orthorhombic antiperovskite Ca3GeO (Pnma), Ca_Ge–Ge_Ca double antisite, charge: 0; ML-r2SCAN; energy to exchange two nearby atoms 8.19 eV
ScW2CoB3 (Cmcm); ML-r2SCAN; plasma frequency 3.00 eV
LiYZrON2 (010) surface (Imm2); ML-r2SCAN; ionization potential 3.77 eV
BaCd2O3 (Imm2); ML-r2SCANh (remark: without LO-TO splitting); top optical phonon 497 cm⁻¹
CuZn (110)/LiYF4 (101) interface; ML-r2SCAN+rVV10 (remark: this method failed a lab check); work of separation 0.38 J/m²
BaCaGe2 (Cmcm), (130) surface; ML-r2SCAN; surface energy 0.55 J/m²
MnAl2MoO8 (Cmmm); ML-HSE06; electronic permittivity 5.56
CrSn7O16 (C2); ML-r2SCAN+U; bulk modulus 208 GPa